A fitted model's guesses for known or invented materials (not first-principles results).

Formula; Symmetry; System; Method; Remark; Result
In0.25Ga0.75As0.1875Sb0.8125/InAs on AlAs(001); -; -; ML-HSE06 with spin–orbit coupling; this method failed a lab check; band offset CBM(second layer) − CBM(first layer) -0.62 eV
BiSn3F15; P312, trigonal; -; ML-r²SCAN; without LO-TO splitting; highest phonon wavenumber at q = 0 (without LO–TO splitting) 639 1/cm
GeO; Pca21; As on Ge's site, in the growth that favours it most; ML-r2SCAN+rVV10 with HSE06 band edges; further charges may be stable; defect formation enthalpy with the Fermi energy at midgap 1.67 eV
Sr3Lu4O9; R3, rhombohedral; -; ML-r²SCAN; -; total (electronic + ionic) dielectric constant 17.2
CsAlO2; Cmce; (311) surface; ML-r²SCAN; -; valence band maximum below the vacuum level 3.81 eV
BaMg8Hg16Cd7S32; I-42m, tetragonal; -; ML-HSEsol; -; formation energy -0.75 eV/atom
V2C/H-terminated diamond(110) metal-semiconductor junction; -; -; ML-r²SCAN; -; energy per unit interface area 2.33 J/m2
Pm-3m TmMg(100)/Pcca BiGaO3(001) interface; -; -; ML-r2SCAN+rVV10 with HSE06 band edges; "this method failed a lab check; 4f levels left out"; n-type SBH 0.45 eV